Rough figures, taken from calculations and perturbed at random

With approximate HSE06, we obtain for the nearest-neighbour configuration of a single O vacancy and a single Al vacancy in α-Al2O3 (remark: v_Al–v_O(+3) can rearrange into a lower defect; the host may rearrange around v_Al–v_O(+3); the host may rearrange around v_Al–v_O(+2)) a ε(+3/+2) above the valence band maximum of 0.55 eV.